Neural-network predictions for materials that may not exist (not first-principles results):

ML-DFT-r2SCAN run on triclinic Na2PbO2 (sodium plumbite) (space group P-1) finished: ε_inf = 3.9